{"formula": "YAs in contact with GaN(000-1)", "xc": "ML-r²SCAN", "interfacial energy σ [J m-2]": 1.55}
{"formula": "Tb3Er2S3N3", "sg": "P1", "xc": "ML-r²SCAN", "hole effective mass mh* [m_0]": 0.82}